Rough figures, taken from calculations and perturbed at random

[approximate HSE] α-quartz silicon dioxide in P3₂21, v_O-Mg_Si pair: transition level above valence band (+1/0) = 0.75 eV
[approximate r²SCAN] GaN in P63mc, Sn migration by the vacancy mechanism, wurtzite, on Ga's site, paired with a vacancy of Ga, charge -2: migration barrier (within the (0 0 1) plane) = 2.61 eV
[approximate r²SCAN] ordered zincblende Si₀.₅Ge₀.₅ in F4̄3m, interstitial Br diffusion, -1 charge state: migration barrier (in all three dimensions) = 1.01 eV
[approximate HSE] 4H-SiC in P63mc, interstitial N next to interstitial O (remark: N_i–O_i can rearrange into a lower defect; the host may rearrange around N_i–O_i(+1)): transition level above valence band (+1/-1) = 2.03 eV
[approximate HSE] CaF2 in Fm-3m, B migration by the interstitial mechanism, fluorite-type, charge -1, unpaired electrons: 2: migration barrier (in all three dimensions) = 1.03 eV
[approximate HSE] ZrSiO4 in I41/amd, F on O's site next to a vacancy of Zr (remark: v_Zr(-4) may not be converged): binding energy (positive if they attract) (F_O(+1) + v_Zr(-4) → F_O–v_Zr(-3)) = 2.02 eV
[approximate HSE] sapphire (aluminium oxide), Oᵢ-Cl_O pair (remark: Cl_O–O_i(+5) can rearrange into a lower defect; Cl_O–O_i(+5) has rearranged away from the named sites; Cl_O–O_i(+5) may not be converged; the host may rearrange around O_i(+2)): binding energy (positive if they attract) (Cl_O(+1) + O_i(+2) + 2 h⁺ → Cl_O–O_i(+5)) = 0.07 eV
[approximate HSE] rocksalt magnesia, F_O-B_Mg pair (remark: B_Mg–F_O can rearrange into a lower defect): transition level below conduction band (0/-1) = 0.34 eV
[approximate HSE] β-Ga2O3 in C2/m, F on O's site next to Fe on Ga's site: binding energy (positive if they attract) (Fermi level at the conduction band's bottom) = 0.76 eV
[approximate HSE] zinc-blende GaAs in F-43m, B on Ga's site next to a vacancy of As (remark: B_Ga–v_As can rearrange into a lower defect; v_As can rearrange into a lower defect): binding energy (positive if they attract) (B_Ga(0) + v_As(+1) → B_Ga–v_As(+1)) = -0.29 eV
[approximate r²SCAN] bixbyite indium sesquioxide in Ia3̄, Mg–vacancy pair moving on the In sublattice, -4 charge state (remark: The guest and the vacancy have formal charges of one sign, so they may repel, and be kept together only by the definition): migration barrier (in all three dimensions) = 1.8 eV
[approximate HSE] monoclinic hafnium dioxide in P2₁/c, Nᵢ-Ti_Hf pair (remark: Ti_Hf–N_i can rearrange into a lower defect; N_i can rearrange into a lower defect): binding energy (positive if they attract) (Ti_Hf(0) + N_i(-1) → Ti_Hf–N_i(-1)) = 0.44 eV